The (1 2 1) surface plane of orthorhombic barium stannate (BaSnO3) (Pnma, #62) was studied in an ML model of the study of adsorption in HSE06 (starting from r2SCAN's structures), where its hybrid-DFT (HSE06) adsorption energy for *H equals -0.77 eV.
orthorhombic Ga2 S1 Zr4 (0 1 0) (Pbam, #55) was studied in ML-RPBE, where its DFT-RPBE adsorption energy E_ads of H equals -0.87 eV.
Within ML-RPBE, the (20-1) surface of Ba2Pd5Sn4 (C2/m) is found to have a DFT-RPBE adsorption energy E_ads of H of -0.10 eV.
monoclinic Ge3 Rh1 Sr3 (2 0 -1) (C2/m, #12) was studied in ML-r²SCAN, where its E_ads(H) from r2SCAN equals -0.48 eV.
Within an ML model of the study of adsorption in HSE06+D4 (starting from r2SCAN+rVV10's structures), hexagonal Ir4 S8 Sc1 (0001) (P-6m2, #187) is found to have an adsorption energy of sulfur from HSE06 with the D4 dispersion correction of -0.63 eV.
Within ML-RPBE, triclinic O9 Sr4 V2 (0 0 1) (P-1, #2) is found to have a DFT-RPBE adsorption energy E_ads of H of -0.45 eV.
The (10-1) surface of Ca2Si2GeRh4 (C2) was studied in ML-r²SCAN, where its E_ads(H) from r2SCAN equals -0.61 eV.
Within ML-RPBE, cubic Mo2 Rh2 Sc12 V5 (2 1 0) (Pm-3m, #221) is found to have a RPBE Ead(OOH) of 1.48 eV.
triclinic Bi4 Co3 Fe3 La4 (1 0 1) (P1, #1) was studied in an ML model of the study of adsorption in HSE06+D4 (starting from r2SCAN's structures), where its adsorption energy of hydrogen from HSE06 with the D4 dispersion correction equals -1.01 eV.
Within ML-RPBE, the (10-17) surface of LuTa2N2 (R-3m) is found to have a DFT-RPBE adsorption energy E_ads of O of -2.71 eV.
The (001) surface of Cd2Al (I4/mmm) was studied in ML-RPBE, where its RPBE Ead(CO) equals 0.15 eV.
Within an ML model of the study of adsorption in HSE06 (starting from r2SCAN's structures), rhombohedral As2 Ba1 Ti1 (10-14) (R-3m, #166) is found to have a hybrid-DFT (HSE06) adsorption energy for *Cl of -1.26 eV.
orthorhombic C1 Mg2 N1 (0 1 0) (Cmcm, #63) was studied in ML-r²SCAN, where its E_ads(H) from r2SCAN equals -0.04 eV.
tetragonal Cu3 Mg5 Mn3 Ni5 (0 0 1) (P4/mmm, #123) was studied in ML-RPBE, where its DFT-RPBE adsorption energy E_ads of H equals -0.13 eV.
Within an ML model of the study of adsorption in HSE06 (starting from r2SCAN's structures), hexagonal As1 Ca2 Pt8 (20-21) (P-6m2, #187) is found to have a hybrid-DFT (HSE06) adsorption energy for *O of 0.42 eV.
Within ML-RPBE, monoclinic Cu3 La2 Pd2 (0 0 1) (C2/m, #12) is found to have a DFT-RPBE adsorption energy E_ads of Cl of -2.28 eV.
hexagonal Ge1 Li3 (20-23) (P63/mcm, #193) was studied in ML-RPBE, where its DFT-RPBE adsorption energy E_ads of H equals -0.25 eV.
The (100) surface of HgRh2S4 (Fd-3m) was studied in ML-RPBE, where its RPBE Ead(OH) equals 0.50 eV.
Within ML-r²SCAN, orthorhombic Au4 Co6 Hg2 Nb7 Pt2 Zn7 (0 0 1) (Amm2, #38) is found to have an OOH adsorption energy (r2SCAN) of 4.14 eV.
monoclinic In3 Mg6 Pt1 (1 0 1) (P21/m, #11) was studied in an ML model of the study of adsorption in HSE06+D4 (starting from r2SCAN's structures), where its adsorption energy of fluorine from HSE06 with the D4 dispersion correction equals -2.38 eV.
orthorhombic Hf2 Se6 Ti1 (3 1 1) (Pbcn, #60) was studied in ML-r²SCAN, where its E_ads(F) from r2SCAN equals -0.69 eV.
orthorhombic Cu1 Mg3 Pt2 (1 3 1) (Cmmm, #65) was studied in ML-RPBE, where its DFT-RPBE adsorption energy E_ads of S equals -1.50 eV.
Within ML-RPBE, tetragonal Ge1 La1 Ni2 Sb1 (1 0 1) (P4/nmm, #129) is found to have a DFT-RPBE adsorption energy E_ads of H of -0.33 eV.
trigonal Fe3 Sn4 V3 (11-20) (P3m1, #156) was studied in ML-RPBE, where its DFT-RPBE adsorption energy E_ads of C equals 1.79 eV.
tetragonal Be2 Cu3 Ir1 Pd3 Ti3 (0 0 1) (P4/nmm, #129) was studied in an ML model of the study of adsorption in HSE06 (starting from r2SCAN's structures), where its hybrid-DFT (HSE06) adsorption energy for *N equals -0.47 eV.
The (001) surface of ZrAuSb2 (Amm2) was studied in ML-RPBE, where its DFT-RPBE adsorption energy E_ads of H equals 0.10 eV.
tetragonal Al1 In3 Y12 (1 0 0) (P4/mmm, #123) was studied in ML-RPBE, where its DFT-RPBE adsorption energy E_ads of H equals -0.97 eV.
The (321) surface of Ca12MgAg6 (Im-3) was studied in ML-RPBE, where its DFT-RPBE adsorption energy E_ads of N equals -1.16 eV.
orthorhombic B2 Mo1 V1 (1 1 1) (Amm2, #38) was studied in ML-r²SCAN, where its E_ads(H) from r2SCAN equals -0.57 eV.
orthorhombic Al1 Sn2 W3 (1 0 0) (Cmmm, #65) was studied in ML-r²SCAN, where its E_ads(H) from r2SCAN equals -0.63 eV.
Within ML-RPBE, orthorhombic In5 La1 Pt2 (1 0 5) (Immm, #71) is found to have a DFT-RPBE adsorption energy E_ads of H of -0.06 eV.
The (112) surface of Ti4Fe3CuAs4 (P4/nmm) was studied in ML-r²SCAN, where its CO adsorption energy (r2SCAN) equals -2.19 eV.